Output of a DFT surrogate for materials that may not exist:

With ML-r²SCAN+rVV10 with HSE06 band edges, we obtain for a Br$_{O}$ center in FO$_{3}$PSn (space group #14) (remark: further charges may be stable) a transition level ε(0/-) measured from the VBM of 2.65 eV. Calculations on a-Hf$_{21.7}$Si$_{6}$Sr$_{5.7}$La$_{2.1}$O$_{64.4}$ with ML-r²SCAN+rVV10 (remark: a learned potential made the glass) yield a mass density (ρ) of 7.18 g/cm^3. With ML-r²SCAN, we obtain for Cr$_{18}$Mg$_{3}$Mo$_{4}$Pd$_{2}$ (space group #6) a direction-averaged coefficient of linear thermal expansion (CLTE) at 300 K of 10.7 ×10⁻⁶ K⁻¹. With ML-r²SCAN, we obtain for gallium nitride (0001) covered by zirconium disilicide an interfacial energy σ of 0.62 J m⁻². With ML-r²SCAN+rVV10, we obtain for a (0001)-oriented P$_{2}$Ra$_{2}$Se$_{6}$ surface (space group #166) an ionization potential (IP) of 5.30 eV. Calculations on a La$_{Cd}$ center in As$_{4}$CdIn$_{4}$S (space group #160) with ML-HSE (remark: further charges may be stable) yield a transition level ε(+/0) measured from the VBM of 0.45 eV. Calculations on amorphous SiO2/HfO2 with an oxide layer of 75% Bi and 25% In with ML-r²SCAN (remark: a learned potential made the glass; this method failed a lab check; the HfO2 is largely crystalline) yield a Vth change of -0.586 V. With ML-r²SCAN, we obtain for a (001)-oriented LaSc$_{4}$Zn$_{5}$ surface (space group #123) a workfunction of 2.59 eV. Calculations on a Nd$_{Cd}$ center in Ag$_{2}$CdS$_{3}$SeSn (space group #8) (in the growth that favours it most) with ML-r²SCAN+rVV10 with HSE06 band edges (remark: further charges may be stable) yield a formation energy with the Fermi level at midgap of 1.24 eV. Calculations on GdNiAl4 (space group Cmcm) with ML-r²SCAN+rVV10, from the Fermi surface yield an average unscreened plasma frequency of 3.90 eV. With ML-HSE, we obtain for In$_{5}$S$_{2}$Sb$_{5}$Te$_{3}$Zn$_{5}$ (space group #2) a heat of formation of -0.40 eV atom⁻¹. Calculations on a (001)-oriented GeSi$_{2}$ surface (space group #74) with ML-r²SCAN yield an ionization potential (IP) of 4.95 eV. Calculations on boron arsenide (001) covered by Ti$_{3}$Rh$_{5}$ with ML-r²SCAN with HSE06 band edges (remark: this method failed a lab check) yield an n-type barrier height of 1.32 eV. With ML-r²SCAN, we obtain for a (104)-oriented Al$_{6}$As$_{8}$MgSn surface (space group #113) an ionization potential (IP) of 5.45 eV. With ML-r²SCAN with HSE06's shift, we obtain for Hf0.61Ca0.24Sr0.15Ox glass (remark: a learned potential made the glass; this method failed a lab check) an estimated Tauc gap of 5.52 eV. Calculations on Al$_{2}$Ca$_{3}$O$_{12}$Si$_{3}$ (space group #230) with ML-HSE yield an estimated bandgap of 7.10 eV.